Machine-learning estimates, not calculations

Crystal & Symmetry & Case & Method & Result \\
\hline
3C-SiC & - & N_Si + V_Si complex carrying total charge 0 & ML-predicted HSE06 & diffusion barrier 6.72 eV \\
HfO2 & Pca21 & vacancy-mediated copper diffusion, polar orthorhombic, on Hf's site, paired with a vacancy of Hf, charge -6 & ML-r2SCAN & migration enthalpy 2.29 eV \\